Surrogate-model predictions

Task: estimate the surrogate HSE06 result for a complex of one H atom in an interstitial position and the Ni_i defect at nearest-neighbour separation in silicon.
Answer: binding energy (positive if they attract) (Fermi level at the valence band's top) 0.26 eV

Task: estimate the surrogate HSE06 result for a vacancy of Al next to interstitial Mn in wurtzite AlN (space group P63mc).
Answer: complex binding energy for total charge -2 4.06 eV

Q: What does estimated HSE06 give for Sn on Zr's site next to interstitial H in zircon (ZrSiO4)?
A: The binding energy for Sn_Zr(-2) + H_i(-1) → Sn_Zr–H_i(-3) is -0.27 eV.

Task: estimate the ML-predicted HSE06 result for a single H interstitial and Ge on the W sublattice on neighbouring sites in bulk 2H-WS2.
Answer: binding energy for all-neutral constituents 1.78 eV

Task: estimate the ML-estimated HSE06 result for one F atom in an interstitial position with the Na_i defect as its nearest neighbour in diamond.
Answer: binding energy (attraction positive) for F_i(-1) + Na_i(+1) → F_i–Na_i(0) 1.62 eV

Task: estimate the surrogate r2SCAN result for S migration by the vacancy mechanism in SiC (space group P63mc) (4H, on Si's site, paired with a vacancy of Si, charge -1).
Answer: energy barrier for diffusion (excluding formation) 4.46 eV

Q: What does ML-HSE06 give for Zr occupying one Si site paired with the Sb_Si substitutional defect at nearest-neighbour distance in low quartz (SiO2) (remark: shallow levels aren't counted)?
A: The thermodynamic +1/-1 level above the valence band is 4.53 eV.

Q: What does ML-predicted HSE06 give for the Te_P–V_P complex, q = 0 in GaP (space group F-43m) (zinc-blende)?
A: The long-range migration barrier is 3.15 eV.

Task: estimate the estimated HSE06 result for one W atom in place of a host Ga atom immediately neighbouring Mg occupying one Ga site in β-Ga2O3 (remark: shallow levels aren't counted).
Answer: transition level above valence band (+2/+1) 2.19 eV

Task: estimate the ML-estimated HSE06 result for Si on Hf's site next to interstitial Co in ferroelectric orthorhombic HfO2.
Answer: binding energy (positive if they attract) (Si_Hf(0) + Co_i(0) → Si_Hf–Co_i(0)) 1.23 eV

Task: estimate the ML-predicted r2SCAN result for Br_i, q = +1 in SnO2 (space group P42/mnm) (rutile).
Answer: migration barrier 0.53 eV

Q: What does ML-HSE06 give for interstitial Cl next to interstitial Li in cubic BN?
A: The neutral complex dissociation energy is 3.31 eV.